HfO$_{2}$ with a largely disordered La$_{3}$Pt metal gate
functional: ML-r²SCAN
remark: a learned potential made the glass; this method failed a lab check
gate electrode EWF: 3.32 eV